At the ML-DFT-r2SCAN level, tetragonal CoCu2Mg4RhSbZn [P4/mmm, No. 123] shows an elastic constant (C11) of 158 GPa. At the ML-DFT-r2SCAN level, monoclinic CaCo3Ge [Cm, No. 8] shows an elastic constant (C11) of 158 GPa. According to ML-DFT-r2SCAN, Al16Ni3Mo4Rh3 [P-43m] has an elastic constant (C11) of 260 GPa. According to ML-r2SCAN+rVV10 and r2SCAN, orthorhombic AsBiLa2Zn [Cmc21, No. 36] has an elastic constant (C11) of 108 GPa. At the ML-r2SCAN+rVV10 level, monoclinic BaIn4Te7 [Pc, No. 7] shows an elastic constant (C11) of 33 GPa. At the ML-DFT-r2SCAN level, cubic CuInLaZr [F-43m, No. 216] shows an elastic constant (C11) of 95 GPa. At the ML-r2SCAN+U level, rhombohedral Fe3GaO8Zn2 [R-3m, No. 166] shows an elastic constant (C11) of 306 GPa. At the ML-DFT-r2SCAN level, tetragonal Cu3Mg5Pd21Ru3 [P4/mmm, No. 123] shows an elastic constant (C11) of 220 GPa.